Within ML-r2SCAN+rVV10, amorphous Si76Ge24 oxynitride with 65% N (remark: a learned potential made the glass) is found to have an E of 172 GPa.
amorphous C41H26Si33 at 2.325 g/cm³ was studied in ML-r2SCAN+rVV10 (remark: a learned potential made the glass), where its E equals 188 GPa.
Within ML-r2SCAN+rVV10, melt-quenched amorphous germanium-tellurium-selenium (43 at.% Ge, 26 at.% Te and 31 at.% Se) (remark: a learned potential made the glass) is found to have an E of 24.9 GPa.
melt-quenched amorphous Nb₁₂.₉W₈.₂La₅.₃Ti₂.₉O₇₀.₇ was studied in ML-r2SCAN+rVV10 (remark: a learned potential made the glass), where its E equals 53 GPa.